CaCd2Bi6Se6S6 (P-3m1), (0001) surface; ML-r2SCAN+D4; surface energy: 0.11 J/m2